# Surrogate-model predictions for real and hypothetical materials (not calculations)

## TiSrTeO<sub>6</sub> (space group #163), at 300 K
ML-r2SCAN results
lattice thermal diffusivity: 2.69 mm²/s